Estimates, from a fitted model

Datasheet — BaMg(SnO3)2
ML-estimated coefficient of linear thermal expansion ........ 11.0 10⁻⁶ K⁻¹
The accepted ML-estimated coefficient of thermal expansion of Ag0.92Ga0.08 is 14 10⁻⁶/K.
Right, the ML-estimated coefficient of thermal expansion of Dy4MnW2Se13 is 10 10⁻⁶/K.
Sc4Si3 has an ML-estimated linear thermal expansion coefficient of approximately 10.1 ppm/K.